Estimates from a network trained on simulations for possibly hypothetical materials.

[ML-r²SCAN+rVV10] Na2CdTeS in P3m1, at 300 K: heat capacity weighted anharmonic linewidth percent of frequency = 5.23
[ML-r2SCAN] Sc3Zr2Se8 in C2/m, #12: interband ε2 (1.25 eV) = 1.54